Approximate values from a learned model for real and hypothetical materials (not simulated directly).

[ML-r2SCAN+rVV10] Th₂AsOP(11-20) in P3m1, No. 156: surface formation energy = 1.45 J/m^2
[ML-r2SCAN+rVV10 with HSE06 band edges] Mg(0001) (P6₃/mmc) contact to HgCdO₂(11-1) (C2/m) (remark: this method failed a lab check): n-type SBH = -0.15 eV
[ML-r2SCAN with HSE06 band edges] Ba2MgMoO6 in I4/m, W on Mo's site, in the growth that favours it most (remark: further charges may be stable): defect formation energy E^f for a mid-gap Fermi level = -0.06 eV
[ML-r2SCAN] Rh₂Sn/Cd₂SeTe(110) contact: interfacial energy = 0.77 J/m^2
[ML-r2SCAN+rVV10] CsLiSeBr₆ in P312, No. 149: hole effective mass mh* = 12.0 m_0
[ML-r2SCAN+rVV10 with HSE06 band edges] Sr₃As₄(010) (Fdd2) on ZnS(110) (F-43m): hole barrier from Sr₃As₄ into ZnS = 1.63 eV
[ML-r2SCAN and r2SCAN+rVV10] K₂AgSb in Cmcm, No. 63: high-frequency dielectric constant = 6.51
[ML-r2SCAN+rVV10] amorphous (SiO₂)₀.₅₉₁(B₂O₃)₀.₂₅₈(ZrO₂)₀.₁₅₁ (remark: a learned potential made the glass): material density = 2.44 g/cm^3